Approximate values from a learned model.

With ML-DFT-HSE06, we obtain for the Au2 O16 S4 Sr1(112̄) surface in C2/m, #12 (from the bulk band edges) a valence band maximum below the vacuum level of 9.38 eV.

Calculations on the (10-1) surface of TlO in P21/c (from the bulk band edges) with ML-DFT-HSE06 yield a valence band maximum below the vacuum level of 5.59 eV.

With ML-DFT-r2SCAN, we obtain for the La2 O6 Te1(110) surface in Cmce, #64 (from the bulk band edges) a valence band maximum below the vacuum level of 5.77 eV.

Calculations on the (112̄) surface of zinc silicide Zn₄Si₃ in Cm, #8 (from the bulk band edges) with ML-DFT-HSE06 yield a valence band maximum below the vacuum level of 4.72 eV.